Task: estimate the ML-r2SCAN result for PtRu2Al3 (space group No. 123).
Answer: modulus of rigidity (G) 118 GPa

Task: estimate the ML-r2SCAN result for Hf2Cr4Al3C3 (space group No. 15).
Answer: modulus of rigidity (G) 128 GPa

Q: What does ML-r2SCAN give for Nb2MnRu3 (space group P-4m2)?
A: The modulus of rigidity (G) is 94 GPa.

Q: What does ML-r2SCAN give for AlInMo4N10 (space group P4/mmm)?
A: The modulus of rigidity (G) is 77 GPa.

Q: What does ML-r2SCAN+rVV10 give for AgFe2AsSe2 (space group I-4m2)?
A: The modulus of rigidity (G) is 16.1 GPa.

Task: estimate the ML-r2SCAN result for Li2Bi9 (space group No. 14).
Answer: modulus of rigidity (G) 8.6 GPa

Q: What does ML-r2SCAN give for CoSi3SnW (space group No. 129)?
A: The modulus of rigidity (G) is 81 GPa.

Q: What does ML-r2SCAN+rVV10 give for MgRh3B (space group No. 221)?
A: The modulus of rigidity (G) is 104 GPa.

Q: What does ML-r2SCAN+U give for Ba2Ti2O5 (space group Imma)?
A: The modulus of rigidity (G) is 70 GPa.

Task: estimate the ML-r2SCAN result for Ti2SiC (space group No. 166).
Answer: modulus of rigidity (G) 112 GPa

Task: estimate the ML-r2SCAN result for Na2C2 (space group C2/m).
Answer: modulus of rigidity (G) 13.4 GPa

Q: What does ML-r2SCAN give for Ta3Ti6V12Mo2 (space group No. 63)?
A: The modulus of rigidity (G) is 50 GPa.

Task: estimate the ML-r2SCAN result for Pd3Ir2 (space group R-3m).
Answer: modulus of rigidity (G) 99 GPa

Q: What does ML-r2SCAN+rVV10 give for KSc3O8 (space group No. 12)?
A: The modulus of rigidity (G) is 39.1 GPa.

Task: estimate the ML-r2SCAN result for Ca3MoN4 (space group I-42m).
Answer: modulus of rigidity (G) 29.3 GPa

Task: estimate the ML-r2SCAN+rVV10 result for GaBi2Te (space group P4/mmm).
Answer: modulus of rigidity (G) 16.7 GPa

Q: What does ML-r2SCAN+rVV10 give for BaCuPd2Se2 (space group No. 85)?
A: The modulus of rigidity (G) is 21.5 GPa.

Q: What does ML-r2SCAN give for ordered Al0.25Ga0.75CuO2 (space group No. 3)?
A: The modulus of rigidity (G) is 63 GPa.

Q: What does ML-r2SCAN give for NaEuP3O9 (space group No. 2)?
A: The modulus of rigidity (G) is 25.7 GPa.

Task: estimate the ML-r2SCAN+rVV10 result for VTe4Cl6 (space group R-3c).
Answer: modulus of rigidity (G) 7.2 GPa

Task: estimate the ML-r2SCAN+rVV10 result for cadmium(II) bromide (CdBr2) (space group No. 166).
Answer: modulus of rigidity (G) 10.1 GPa

Q: What does ML-r2SCAN+rVV10 give for La2RhS (space group No. 63)?
A: The modulus of rigidity (G) is 30.7 GPa.

Q: What does ML-r2SCAN give for Cr3SiAs4 (space group No. 10)?
A: The modulus of rigidity (G) is 65 GPa.

Q: What does ML-r2SCAN give for V15AgC8 (space group No. 8)?
A: The modulus of rigidity (G) is 105 GPa.

Q: What does ML-r2SCAN give for La2TaPt4Ga3 (space group P-4m2)?
A: The modulus of rigidity (G) is 27.8 GPa.

Task: estimate the ML-r2SCAN result for La31RhO48 (space group No. 146).
Answer: modulus of rigidity (G) 41.1 GPa

Task: estimate the ML-r2SCAN result for V2Mn21C6 (space group P1).
Answer: modulus of rigidity (G) 88 GPa

Task: estimate the ML-r2SCAN result for Ti2Ga6Ir2Au3 (space group P-3m1).
Answer: modulus of rigidity (G) 37.0 GPa

Task: estimate the ML-r2SCAN result for Ti3CrGa2C2 (space group No. 35).
Answer: modulus of rigidity (G) 110 GPa

Q: What does ML-r2SCAN+rVV10 give for Rb9AuS8 (space group No. 189)?
A: The modulus of rigidity (G) is 9.0 GPa.

Task: estimate the ML-r2SCAN result for Y3Ti6In18Rh6Au2 (space group No. 71).
Answer: modulus of rigidity (G) 49 GPa

Task: estimate the ML-r2SCAN+rVV10 result for CsNa2CePaTe7 (space group No. 2).
Answer: modulus of rigidity (G) 10.4 GPa